CaCrO4 (space group P42), (110) surface, from the bulk band edges; ML-HSE06 hybrid DFT; ionization potential (IP): 8.8 eV
BiCaS2F (space group P4/nmm, #129), (100) surface, from the bulk band edges; ML-r2SCAN+rVV10; ionization potential (IP): 5.1 eV
RbAlO2 (space group P63/mmc), (0001) surface, from the bulk band edges; ML-HSE06 hybrid DFT; ionization potential (IP): 2.8 eV
BiRb3Cl6 (space group P42/m, #84), (121) surface, from the bulk band edges; ML-HSE06 hybrid DFT; ionization potential (IP): 7.0 eV
Ba2RhF7 (space group P21/c), (100) surface, from the bulk band edges; ML-r2SCAN meta-GGA; ionization potential (IP): 5.5 eV
AlGaSe3 (space group Cc, #9), (010) surface, from the bulk band edges; ML-HSE06 hybrid DFT; ionization potential (IP): 6.2 eV
strontium disulfide (space group P21/c, #14), (10-1) surface, from the bulk band edges; ML-r2SCAN+rVV10; ionization potential (IP): 4.4 eV
Pr2Ti5Tl2O16 (space group P1), (100) surface, from the bulk band edges; ML-r2SCAN meta-GGA (remark: 4f levels left out); ionization potential (IP): 6.8 eV
In2CeTlCl6 (space group P21/c, #14), (011) surface, from the bulk band edges; ML-r2SCAN+U+rVV10; ionization potential (IP): 5.6 eV
BaLaInO4 (space group Pca21), (120) surface, from the bulk band edges; ML-HSE06 hybrid DFT; ionization potential (IP): 5.1 eV
BiMgS5P (space group P-1, #2), (01-1) surface, from the bulk band edges; ML-r2SCAN meta-GGA; ionization potential (IP): 6.4 eV
SrZnO2 (space group P3121), (01-12) surface, from the bulk band edges; ML-HSE06 hybrid DFT; ionization potential (IP): 6.3 eV
potassium hexafluorohafnate (space group P-3m1, #164), (01-13) surface, from the bulk band edges; ML-HSE06 hybrid DFT; ionization potential (IP): 10.5 eV
Ra2CaWO6 (space group I4/m), (101) surface, from the bulk band edges; ML-r2SCAN meta-GGA; ionization potential (IP): 3.5 eV
Bi2SCl4 (space group Ima2), (010) surface, from the bulk band edges; ML-r2SCAN+rVV10; ionization potential (IP): 7.2 eV
PbSeF (space group C2/m, #12), (001) surface, from the bulk band edges; ML-HSE06 hybrid DFT; ionization potential (IP): 5.5 eV
MnSrF6 (space group R-3), (0001) surface, from the bulk band edges; ML-r2SCAN+U; ionization potential (IP): 10.2 eV
WZnSiN4 (space group P4122, #91), (001) surface, from the bulk band edges; ML-HSE06 hybrid DFT; ionization potential (IP): 5.9 eV
ZnBaSiS4 (space group Fdd2, #43), (110) surface, from the bulk band edges; ML-HSE06 hybrid DFT; ionization potential (IP): 7.0 eV
Cu4MgO5 (space group I-4, #82), (110) surface, from the bulk band edges; ML-r2SCAN meta-GGA; ionization potential (IP): 5.4 eV
SnSr2As4 (space group Pnma, #62), (101) surface, from the bulk band edges; ML-HSE06 hybrid DFT; ionization potential (IP): 3.9 eV
GdSc3Ge3RuO14 (space group P63/mcm, #193), (11-22) surface, from the bulk band edges; ML-HSE06 hybrid DFT; ionization potential (IP): 6.8 eV
RhInB2O6 (space group P-1, #2), (1-10) surface, from the bulk band edges; ML-HSE06 hybrid DFT; ionization potential (IP): 7.4 eV
NbN3O10 (space group P-4m2, #115), (113) surface, from the bulk band edges; ML-r2SCAN+rVV10; ionization potential (IP): 8.3 eV
V3Ca5O13 (space group P1, #1), (010) surface, from the bulk band edges; ML-HSE06 hybrid DFT; ionization potential (IP): 7.2 eV
MgBaSi (space group Pnma, #62), (101) surface, from the bulk band edges; ML-r2SCAN meta-GGA; ionization potential (IP): 2.1 eV
Cs5NbBiO6F3 (space group P-1), (001) surface, from the bulk band edges; ML-r2SCAN+rVV10; ionization potential (IP): 4.4 eV
InGaBi2O6 (space group P-3m1), (10-11) surface, from the bulk band edges; ML-r2SCAN meta-GGA; ionization potential (IP): 5.7 eV
Na4Ge3BiSe7S (space group R3c, #161), (02-21) surface, from the bulk band edges; ML-HSE06 hybrid DFT; ionization potential (IP): 5.4 eV
potassium thiogallate (space group Pna21, #33), (010) surface, from the bulk band edges; ML-HSE06 hybrid DFT; ionization potential (IP): 5.8 eV
Te2S5 (space group P2/c, #13), (22-1) surface, from the bulk band edges; ML-HSE06 hybrid DFT; ionization potential (IP): 5.8 eV
Ba4Mn3GaP8O28 (space group P1, #1), (011) surface, from the bulk band edges; ML-HSE06 hybrid DFT; ionization potential (IP): 6.8 eV